Estimates for ideal, clean interfaces

Pm-3m VRh3(110) on R-3m Ti5Al2C3(0001) by surrogate r²SCAN+rVV10 -> work of separation 5.2 J/m²